Values estimated by a neural network (not simulated directly)

Cu2Au3Sn2 (C2/m) by ML-r²SCAN -> interband ε2 (0.75 eV) 66
In0.0625Al0.875Ga0.0625As/Al0.0625In0.9375As heterojunction, (001) orientation, at the in-plane lattice constant of In0.275Al0.725As by ML-HSE06 with spin–orbit coupling -> predicted second layer's gap 0.499 eV